In2CS (P-4m2) by ML-r2SCAN meta-GGA -> hole Fröhlich coupling constant 0.58
MgSb4Te4 (R3m, #160) by ML-r2SCAN+rVV10 and r2SCAN -> hole Fröhlich coupling constant 0.38
Au2Sr4BaO8 (I4/mmm, #139) by ML-r2SCAN meta-GGA -> hole Fröhlich coupling constant 4.0
InTlP2S8 (P222) by ML-r2SCAN+rVV10 and r2SCAN -> hole Fröhlich coupling constant 3.04
BeGeAs2 (I-42d, #122) by ML-r2SCAN+rVV10 and r2SCAN -> hole Fröhlich coupling constant 0.074
PdSrK3C7N7 (P2_1, #4) by ML-r2SCAN meta-GGA -> hole Fröhlich coupling constant 15.1
Y8ZrSiBi4O22 (P1, #1) by ML-r2SCAN meta-GGA -> hole Fröhlich coupling constant 5.7
Li2K2GeS4 (P2/c, #13) by ML-r2SCAN meta-GGA -> hole Fröhlich coupling constant 4.1
ordered Al1.5Ga0.5S3 (Cmc2_1, #36) by ML-r2SCAN meta-GGA -> hole Fröhlich coupling constant 1.89
AlZn2AgS4 (I-42m, #121) by ML-r2SCAN meta-GGA -> hole Fröhlich coupling constant 1.21
KNb13O33 (P1) by ML-r2SCAN meta-GGA -> hole Fröhlich coupling constant 6.2
BiBaLiSe3 (P2_1/m, #11) by ML-r2SCAN+rVV10 and r2SCAN -> hole Fröhlich coupling constant 3.14
PdGd2CaO5 (P4/mbm, #127) by ML-r2SCAN meta-GGA -> hole Fröhlich coupling constant 4.7
SbAsO3 (P2_1/c, #14) by ML-r2SCAN+rVV10 and r2SCAN -> hole Fröhlich coupling constant 3.4
LaO2 (I4/mcm) by ML-r2SCAN meta-GGA -> hole Fröhlich coupling constant 3.9
AuAg3ReAlF12 (R-3, #148) by ML-r2SCAN meta-GGA -> hole Fröhlich coupling constant 9.8
Mg2Cs5GeCl11 (I4/mmm, #139) by ML-r2SCAN+rVV10 and r2SCAN -> hole Fröhlich coupling constant 9.3
Y9Dy3Sb4O12 (C2/c, #15) by ML-r2SCAN meta-GGA -> hole Fröhlich coupling constant 1.53
RaMgV4N8 (Cmcm) by ML-r2SCAN meta-GGA -> hole Fröhlich coupling constant 1.63
ordered Ba0.5Sr0.5Se0.5Te0.5 (P4_122, #91) by ML-r2SCAN+rVV10 and r2SCAN -> hole Fröhlich coupling constant 2.18
PbGeAs2O8 (C2/c, #15) by ML-r2SCAN meta-GGA -> hole Fröhlich coupling constant 6.8
MnRh2O4 (Fd-3m) by ML-r2SCAN meta-GGA -> hole Fröhlich coupling constant 1.27
Mo2SO7 (Pmn21) by ML-r2SCAN+rVV10 and r2SCAN -> hole Fröhlich coupling constant 3.10
AgZnLi2RbSe3 (P1, #1) by ML-r2SCAN+rVV10 and r2SCAN -> hole Fröhlich coupling constant 2.43